(010)-oriented Mo3La2O12 surface in C2/c; ML-r2SCAN; ionization potential: 7.79 eV